Surrogate-model predictions for materials that may not exist

Calculations on a ScB12 contact on InGaAs2(001) with ML-r²SCAN yield an areal energy density of the interface of 1.54 J/m².